Estimates from a network trained on simulations for real and hypothetical materials (not simulated directly):

Crystal	Space group	Method	E_f [eV/atom]
Ba7CaZn25Mo2O39	#1	ML-r²SCANh	-2.01